Learned estimates of DFT results for materials that may not exist (not calculations)

orthorhombic As3Ga6Sb3Y2Zr2 (Pmmm, #47) | ML-DFT (r2SCAN) | hydrostatic bulk modulus: 80 GPa
monoclinic yttrium orthoniobate (YNbO4) (P2/c, #13) | ML-DFT (r2SCAN) | hydrostatic bulk modulus: 161 GPa
monoclinic Ag3InSnSr8V3 (C2/c, #15) | ML-DFT (r2SCAN) | hydrostatic bulk modulus: 29 GPa
Mn7Ni8Al5 (I4/mmm) | ML-DFT (r2SCAN) | hydrostatic bulk modulus: 139 GPa
monoclinic Al2RhSr2 (C2/m, #12) | ML-DFT (r2SCAN) | hydrostatic bulk modulus: 38 GPa
orthorhombic S2Si4Y3Zn2 (Immm, #71) | ML-DFT (r2SCAN) | hydrostatic bulk modulus: 89 GPa
tetragonal Au3NbPd12 (P4/mmm, #123) | ML-DFT (r2SCAN) | hydrostatic bulk modulus: 182 GPa
DyTi4AlPC (P4/m) | ML-DFT (r2SCAN) | hydrostatic bulk modulus: 125 GPa
trigonal Mg2P2Sr (P-3m1, #164) | ML-DFT (r2SCAN) | hydrostatic bulk modulus: 59 GPa
triclinic C6H4CuN5 (P-1, #2) | ML-r²SCAN+rVV10 | hydrostatic bulk modulus: 20 GPa
tetragonal Ba2Cd3Cu19NiO30 (I4/mmm, #139) | ML-DFT (r2SCAN) | hydrostatic bulk modulus: 156 GPa
orthorhombic AgCaSb (Pnma, #62) | ML-DFT (r2SCAN) | hydrostatic bulk modulus: 54 GPa
tetragonal Ca2FeGe4Pd3 (P-4m2, #115) | ML-DFT (r2SCAN) | hydrostatic bulk modulus: 94 GPa
rhombohedral F2La2Te (R-3m, #166) | ML-r²SCAN+rVV10 | hydrostatic bulk modulus: 70 GPa
cubic GaHf6Te (Pm-3, #200) | ML-DFT (r2SCAN) | hydrostatic bulk modulus: 112 GPa
ScCu6Al6 (Immm) | ML-DFT (r2SCAN) | hydrostatic bulk modulus: 128 GPa
tetragonal Ag3AlSn4Sr2 (P-4m2, #115) | ML-DFT (r2SCAN) | hydrostatic bulk modulus: 58 GPa
orthorhombic O2P (Pmc21, #26) | ML-r²SCAN+rVV10 | hydrostatic bulk modulus: 26 GPa
tetragonal Au2Ni2Sr (I4/mmm, #139) | ML-DFT (r2SCAN) | hydrostatic bulk modulus: 95 GPa
tetragonal BaGa4Zr9 (I4/mcm, #140) | ML-DFT (r2SCAN) | hydrostatic bulk modulus: 82 GPa
rhombohedral Ga2Pd3Sn2 (R3m, #160) | ML-DFT (r2SCAN) | hydrostatic bulk modulus: 108 GPa
monoclinic Be6P10Sb5Y (Pm, #6) | ML-r²SCAN+rVV10 | hydrostatic bulk modulus: 67 GPa
FrTl2PdF5 (P-1) | ML-DFT (r2SCAN) | hydrostatic bulk modulus: 24 GPa
Cu2AuGe (Pmmn) | ML-DFT (r2SCAN) | hydrostatic bulk modulus: 134 GPa
CaSi5Ge2 (Immm) | ML-DFT (r2SCAN) | hydrostatic bulk modulus: 69 GPa
Y5C2As4 (C2/m) | ML-DFT (r2SCAN) | hydrostatic bulk modulus: 76 GPa
monoclinic Mn3Ta2Zn2 (C2/m, #12) | ML-DFT (r2SCAN) | hydrostatic bulk modulus: 123 GPa
tetragonal C8H24Ge4MnN2O10 (I-4, #82) | ML-r²SCAN+rVV10 | hydrostatic bulk modulus: 21 GPa
orthorhombic Al2CaLa (Amm2, #38) | ML-DFT (r2SCAN) | hydrostatic bulk modulus: 42 GPa
trigonal O3SbSi (P3m1, #156) | ML-r²SCAN+rVV10 | hydrostatic bulk modulus: 42 GPa
tetragonal Pd2Pr2Sn (P4/mbm, #127) | ML-DFT (r2SCAN) | hydrostatic bulk modulus: 85 GPa
orthorhombic BaMoN4Zn2 (Pmn21, #31) | ML-DFT (r2SCAN) | hydrostatic bulk modulus: 113 GPa